K₂Pt₃S₄ (Fmmm, orthorhombic)
functional: ML-r2SCAN+rVV10
widest phonon gap: 57 cm-1

Ag₃Ir₄Si₁₂ (Cmce, orthorhombic), neutral vacancy on the Si sublattice, Si-rich
functional: ML-r2SCAN meta-GGA
unrelaxed formation energy: 1.3 eV